# Surrogate-model predictions

Rb$_{3}$Tb$_{3}$Si$_{3}$Mo$_{16}$S$_{43}$ in P2$_{1}$2$_{1}$2$_{1}$, T = 300 K / ML-r2SCAN+rVV10 / heat-capacity-weighted anharmonic linewidth (% of frequency): 1.20
Sr$_{2}$Mg(PO$_{4}$)$_{2}$ in P1, T = 300 K / ML-r²SCAN / heat-capacity-weighted anharmonic linewidth (% of frequency): 3.95
K2LiInP2 in Pm, at 300 K / ML-r2SCAN+rVV10 / heat-capacity-weighted anharmonic linewidth (% of frequency): 2.35
MgCd$_{4}$Se$_{5}$ in P3m1, T = 300 K / ML-r²SCAN / heat-capacity-weighted anharmonic linewidth (% of frequency): 1.86
ScYAl2O6 in C2/c, at 300 K / ML-r²SCAN / heat-capacity-weighted anharmonic linewidth (% of frequency): 1.60
Re$_{2}$MoH$_{2}$O$_{6}$ in I-4, T = 300 K / ML-r2SCAN+U / heat-capacity-weighted anharmonic linewidth (% of frequency): 1.17
Zn$_{5}$O$_{8}$ in C2/m, T = 300 K / ML-r2SCAN+U / heat-capacity-weighted anharmonic linewidth (% of frequency): 3.26
CaAgInSe$_{3}$ in Cm, T = 300 K / ML-r2SCAN+rVV10 / heat-capacity-weighted anharmonic linewidth (% of frequency): 6.16
SeRuF$_{6}$ in R-3, T = 300 K / ML-r²SCAN / heat-capacity-weighted anharmonic linewidth (% of frequency): 5.48
Ba$_{2}$BeSbAs in Pm, T = 300 K / ML-r2SCAN+rVV10 / heat-capacity-weighted anharmonic linewidth (% of frequency): 1.52
CaMnFe4O8 in F-43m, at 300 K / ML-r2SCAN+U / heat-capacity-weighted anharmonic linewidth (% of frequency): 2.47
Ho$_{3}$Mg$_{2}$ZnP$_{3}$O$_{3}$ in P-1, T = 300 K / ML-r2SCAN+U / heat-capacity-weighted anharmonic linewidth (% of frequency): 2.52
Cs$_{2}$Zn$_{3}$Ge$_{2}$S$_{8}$ in P-1, T = 300 K / ML-r2SCAN+rVV10 / heat-capacity-weighted anharmonic linewidth (% of frequency): 3.59
MgGd$_{2}$PtO$_{5}$ in P4/mbm, T = 300 K / ML-r²SCAN / heat-capacity-weighted anharmonic linewidth (% of frequency): 2.76
BaPtTeO6 in P312, at 300 K / ML-r²SCAN / heat-capacity-weighted anharmonic linewidth (% of frequency): 0.84
Sc$_{2}$GeO$_{5}$ in C2/c, T = 300 K / ML-r²SCAN / heat-capacity-weighted anharmonic linewidth (% of frequency): 1.45
TiSiC$_{3}$N$_{12}$ in Cmce, T = 300 K / ML-r²SCAN / heat-capacity-weighted anharmonic linewidth (% of frequency): 4.44
MgHgAs$_{4}$ in F222, T = 300 K / ML-r2SCAN+rVV10 / heat-capacity-weighted anharmonic linewidth (% of frequency): 2.09
Mg$_{3}$Te$_{2}$S in P-3m1, T = 300 K / ML-r2SCAN+rVV10 / heat-capacity-weighted anharmonic linewidth (% of frequency): 5.52
LiMgAs in F-43m, T = 300 K / ML-r²SCAN / heat-capacity-weighted anharmonic linewidth (% of frequency): 1.31
Y$_{2}$MnO$_{4}$(PO$_{4}$) in I-4m2, T = 300 K / ML-r2SCAN+U / heat-capacity-weighted anharmonic linewidth (% of frequency): 1.47
SrSi$_{2}$O$_{5}$ in C2/c, T = 300 K / ML-r²SCAN / heat-capacity-weighted anharmonic linewidth (% of frequency): 1.62
Mg2TlNbO6 in P21/c, at 300 K / ML-r²SCAN / heat-capacity-weighted anharmonic linewidth (% of frequency): 4.35
M'-fergusonite HoTaO$_{4}$, T = 300 K / ML-r²SCAN / heat-capacity-weighted anharmonic linewidth (% of frequency): 1.91
Na$_{3}$Li$_{2}$CaTa$_{6}$O$_{12}$ in C2, T = 300 K / ML-r²SCAN / heat-capacity-weighted anharmonic linewidth (% of frequency): 1.68
Sb$_{2}$As$_{2}$Te$_{5}$S in R3m, T = 300 K / ML-r²SCAN / heat-capacity-weighted anharmonic linewidth (% of frequency): 5.43
Cd$_{2}$Ta$_{2}$O$_{7}$ in C2/m, T = 300 K / ML-r²SCAN / heat-capacity-weighted anharmonic linewidth (% of frequency): 4.43
RbSmS$_{2}$ in R-3m, T = 300 K / ML-r2SCAN+rVV10 / heat-capacity-weighted anharmonic linewidth (% of frequency): 1.59
WNbSr₂N₅ in Cmc2₁, at 300 K / ML-r²SCAN / heat-capacity-weighted anharmonic linewidth (% of frequency): 1.94
K$_{2}$Cd$_{3}$Cl$_{8}$ in C2/m, T = 300 K / ML-r2SCAN+U+rVV10 / heat-capacity-weighted anharmonic linewidth (% of frequency): 5.34
LiAgGa$_{2}$S$_{4}$ in I-4, T = 300 K / ML-r²SCAN / heat-capacity-weighted anharmonic linewidth (% of frequency): 2.05
AlGaS3 in P-1, at 300 K / ML-r²SCAN / heat-capacity-weighted anharmonic linewidth (% of frequency): 1.45